Surrogate-model predictions

Compound	Theory	Remark	Work of separation [J m-2]
P-3m1 SrMg2N2(10-11) on P-3m1 CaZn2P2(0001)	ML-predicted r2SCAN+rVV10	-	0.9
pyrite-type PdSb2(111)/trigonal Sc2C(0001)	ML-predicted r2SCAN+rVV10	-	2.6
α-Ti3SiC2(0001)/orthorhombic Ru5Si3(100)	ML-predicted r2SCAN+rVV10	-	5.2
tetragonal AlInP2(100) [zincblende (110)]/rhombohedral MoS2(0001)	ML-predicted r2SCAN+rVV10	-	0.3
R-3m Y2C(10-14) on I4/mcm Hf2Si(101)	ML-predicted r2SCAN+rVV10	-	2.3
cubic LaTe(100)/B2 TbMg(111)	ML-predicted r2SCAN+rVV10	-	1.2
tetragonal TiAl3(001)/orthorhombic YGe(001)	ML-predicted r2SCAN+rVV10	-	2.2
fcc Au(100)/orthorhombic ZrGe2(010)	ML-predicted r2SCAN+rVV10	-	2.7
fcc Cu(111)/hexagonal Hf(10-11)	ML-predicted r2SCAN+rVV10	-	3.9
Pm-3m PbTiO3(100) on I4/mcm KN3(112)	ML-predicted r2SCAN+rVV10	-	0.8
emplectite BiCuS2(001)/cubic PtP2(100)	ML-predicted r2SCAN+rVV10	-	0.9
fluorite-type PrH2(110)/rhombohedral As(0001)	ML-predicted r2SCAN+rVV10	-	1
P4/mmm PdHg(110) on P63/mmc BaAgP(11-20)	ML-predicted r2SCAN+rVV10	this method failed a lab check: work of separation	1.4
fluorite-type PtIn2(110)/hexagonal BN(0001)	ML-predicted r2SCAN+rVV10	this method failed a lab check: work of separation	0.3
fcc Ag(110)/zinc-blende BeTe(100)	ML-predicted r2SCAN+rVV10	this method failed a lab check: work of separation	1.2
tetragonal PdHg(101)/monoclinic BiO2(100)	ML-predicted r2SCAN+rVV10	this method failed a lab check: work of separation	0.8
monoclinic BiO2(11-1)/rock-salt TbN(100)	ML-predicted r2SCAN+rVV10	-	2.2
bcc Nb(110)/rock-salt NdN(100)	ML-predicted r2SCAN+rVV10	this method failed a lab check: work of separation	2.3
defect chalcopyrite ZnAl2Te4(100)/hexagonal InN(11-20)	ML-predicted r2SCAN+rVV10	-	0.5
L12 VRh3(100)/rhombohedral RbLaO2(10-14)	ML-predicted r2SCAN+rVV10	this method failed a lab check: work of separation	1.6
fcc Au(110)/rhombohedral Ba3Nb2O8(0001)	ML-predicted r2SCAN+rVV10	this method failed a lab check: work of separation	0.5
orthorhombic Sc2Se3(001)/tetragonal CdZnTe2(100) [zincblende (110)]	ML-predicted r2SCAN+rVV10	-	0.4
tetragonal ThOSe(001)/PbFCl-type NdOCl(001)	ML-predicted r2SCAN+rVV10	-	0.8
cubic ZrRh3(110)/trigonal Ge2As2Te5(0001)	ML-predicted r2SCAN+rVV10	this method failed a lab check: work of separation	2.4